Estimated by a model fitted to DFT

Ti(0001) on Mo2N(100) (anti-anatase structure) by estimated r²SCAN+rVV10 (remark: this method has passed no lab check, and failed one on pairs that react) => work of separation W_sep 4.64 J/m^2
LaLuO3(100) (Pnma) with a LiPd(10-10) (P-6m2) overlayer by estimated r²SCAN+rVV10 (remark: this method failed a lab check: work of separation) => work of separation W_sep 1.44 J/m^2